These calculated values have been blurred a little, so none is exact

formula, symmetry, case, functional, remark, result
monoclinic IGZO, No. 10, "zinc-vacancy pair (Zn_Ga–v_Ga), compositionally ordered alloy", approximate HSE06, v_Ga(-2) can rearrange into a lower defect; v_Ga can rearrange into a lower defect, pairing energy (energy released on pairing) for Zn_Ga⁻¹ + v_Ga⁻² → (Zn_Ga-v_Ga)⁻³ -0.24 eV
3C-silicon carbide, -, phosphorus-hydrogen pair (P_Si–H_i), approximate HSE06, -, pairing energy (energy released on pairing) for EF at the VBM -0.61 eV
wurtzite gallium nitride, -, boron-germanium pair (B_Ga–Ge_Ga), approximate HSE06, -, pairing energy (energy released on pairing) for B_Ga⁰ + Ge_Ga⁺¹ → (B_Ga-Ge_Ga)⁺¹ 0.23 eV
m-hafnium oxide, -, calcium-hydrogen pair (Ca_Hf–H_i), approximate HSE06, the host may rearrange around Ca_Hf–H_i(+2); the host may rearrange around Ca_Hf(0), pairing energy (energy released on pairing) for Fermi level at the host's own trapped hole's level 0.62 eV